# Neural-network predictions for materials that may not exist (not first-principles results)

ML-r2SCAN run on K2AgBS3 [C2] finished: hole density of states mass = 2.78 m_e
ML-r²SCAN+rVV10 shifted to the HSE06 gap run on indium gallium selenide InGaSe3 [P6_1] finished: efficiency of an ideal solar cell 0.5 μm thick by direct absorption = 13.2 %
ML-r2SCAN run on Ca-Sc-Cu compound CaSc3Cu8 [P3m1] finished: interband ε2 (5 eV) = 6.56
ML-r2SCAN run on Sc-Os-Zn compound Sc2OsZn3 [Fmmm] finished: interband ε2 (1 eV) = 28.3